Machine-learning estimates, not calculations

We ran ML-predicted r2SCAN+rVV10 on cubic AgBr(100) with a cubic ScPd₃(110) overlayer (remark: this method failed a lab check: work of separation) and found that its work of separation is 1.67 J/m2.
When orthorhombic PtSi(101) with a η′-Cu₆Sn₅(001) overlayer is calculated with ML-predicted r2SCAN+rVV10, the work of separation is 2.22 J/m2.
We ran ML-predicted r2SCAN+rVV10 on a Ru(0001) coating on Ti-terminated Ti₂AlC(0001) (remark: this method has passed no lab check, and failed one on pairs that react) and found that its work of separation is 5.64 J/m2.
We ran ML-predicted r2SCAN+rVV10 on a CuZn(110) coating on Al-terminated Ti₃AlC₂(0001) (remark: this method has passed no lab check, and failed one on pairs that react) and found that its work of separation is 2.63 J/m2.